Output of a DFT surrogate for known or invented materials.

We ran ML-r²SCAN on Sc3Ag2 (space group P4/mbm) and found that its bulk modulus B is 76 GPa.